Machine-learning estimates, not calculations

Q: What does ML-predicted HSE06 give for interstitial Cu next to interstitial H in β-Ga2O3 (C2/m) (remark: shallow levels aren't counted)?
A: The E(+2/0) − E_VBM is 3.6 eV.

Task: estimate the estimated HSE06 result for a complex of molybdenum at a gallium site and an O_P substitution in zinc-blende GaP (F-43m) (remark: shallow levels aren't counted).
Answer: -1/-2 charge-state transition energy above the VBM 2.07 eV

Task: estimate the ML-estimated HSE06 result for a Cu interstitial beside interstitial Co in α-Al2O3 (remark: shallow levels aren't counted).
Answer: E(+1/0) − E_VBM 6.32 eV

Task: estimate the surrogate HSE06 result for the 1NN complex of a single Si vacancy with an extra Na atom between lattice sites in SiGe, ordered as zinc blende (the real alloy is random) (remark: shallow levels aren't counted).
Answer: 0/-1 level relative to the VBM 0.39 eV

Q: What does ML-predicted HSE06 give for Si occupying one B site as a nearest neighbour of the W-on-B substitution in cubic BN (remark: shallow levels aren't counted)?
A: The transition level for +3/+2 relative to the VBM is 1.76 eV.

Task: estimate the surrogate HSE06 result for a complex of carbon at an oxygen site and a Li_i interstitial in hexagonal La2O3 (remark: shallow levels aren't counted).
Answer: thermodynamic +3/+1 level above the valence band 2.82 eV

Q: What does ML-estimated HSE06 give for a nearest-neighbor pair of interstitial oxygen and an extra, interstitial nitrogen atom in germanium (remark: shallow levels aren't counted)?
A: The position of the +1/0 level above the VBM is 0.61 eV.

Q: What does surrogate HSE06 give for the Cu_Hf-Ta_Hf complex in polar orthorhombic HfO2 (remark: shallow levels aren't counted)?
A: The +2/+1 level, VBM-referenced is 0.51 eV.

Q: What does ML-HSE06 give for a H atom at an interstitial site beside Zn in place of one Hf atom in hafnon, HfSiO4 (remark: shallow levels aren't counted)?
A: The -1/-3 ionization level above the VBM is 5.93 eV.

Task: estimate the surrogate HSE result for a complex of interstitial O and interstitial vanadium in 2H-MoS2 (#194) (remark: shallow levels aren't counted).
Answer: (+/0) defect level above the top of the valence band 1.29 eV

Task: estimate the ML-estimated HSE06 result for the 1NN complex of one Zr atom in an interstitial position with an interstitial Na atom in zircon, ZrSiO4 (remark: shallow levels aren't counted).
Answer: ε(+1/0) above the valence band maximum 5.43 eV

Q: What does ML-estimated HSE06 give for the nearest-neighbour configuration of Te on the O sublattice and Sr on the Si sublattice in α-quartz SiO2 (remark: shallow levels aren't counted)?
A: The transition level above valence band (-1/-2) is 5.02 eV.

Q: What does ML-estimated HSE06 give for C replacing a Sn atom next to Hf on the Sn site in rutile SnO2 (remark: shallow levels aren't counted)?
A: The ε(+1/0) referenced to the valence band edge is 0.76 eV.

Q: What does ML-predicted HSE06 give for a complex of one N atom in place of a host As atom and the W-on-Ga substitution at nearest-neighbour separation in cubic GaAs (remark: shallow levels aren't counted)?
A: The transition level for 0/-1 relative to the VBM is 1.2 eV.

Task: estimate the ML-HSE06 result for Mn at an Al site paired with S on the N site in wurtzite AlN (remark: shallow levels aren't counted).
Answer: thermodynamic charge transition level (0/-1) from the valence band 5.4 eV

Task: estimate the estimated HSE06 result for a single Be interstitial directly beside one O atom in an interstitial position in beta-Si3N4 (P63/m) (remark: shallow levels aren't counted).
Answer: thermodynamic +1/0 level above the valence band 0.89 eV

Task: estimate the ML-HSE06 result for Sn replacing a Zr atom next to the Zr vacancy in monoclinic ZrO2 (P21/c) (remark: shallow levels aren't counted).
Answer: transition level above valence band (-4/-6) 4.75 eV

Q: What does ML-HSE06 give for the Si_Ga-V_N complex in wurtzite GaN (remark: shallow levels aren't counted)?
A: The ε(+2/+1) above the valence band maximum is 2.43 eV.

Task: estimate the surrogate HSE06 result for a nearest-neighbor pair of a C atom at an interstitial site and P at a Si site in diamond cubic Si (Fd-3m) (remark: shallow levels aren't counted).
Answer: +1/0 charge-state transition energy above the VBM 0.57 eV

Q: What does ML-HSE06 give for B at a site normally held by C and the V_C defect on neighbouring sites in cubic diamond (C) (remark: shallow levels aren't counted)?
A: The -2/-3 level, VBM-referenced is 4.78 eV.

Q: What does ML-predicted HSE06 give for the nearest-neighbour configuration of Fe substituting for Ga and interstitial Mn in zinc-blende GaSb (remark: shallow levels aren't counted)?
A: The ε(0/-1) referenced to the valence band edge is 0.72 eV.

Q: What does surrogate HSE06 give for In on Si's site next to interstitial Fe in 4H-SiC (remark: shallow levels aren't counted)?
A: The energy of the +1/0 transition above the valence band top is 0.96 eV.

Q: What does estimated HSE06 give for a Te_O substitution next to interstitial lithium in HfZrO4 (Pc) (an ordered alloy) (remark: shallow levels aren't counted)?
A: The position of the +1/-1 level above the VBM is 5.02 eV.

Q: What does surrogate HSE06 give for the Fe_Si-Sn_Si complex in orthorhombic Si2N2O (remark: shallow levels aren't counted)?
A: The E(+1/0) − E_VBM is 0.05 eV.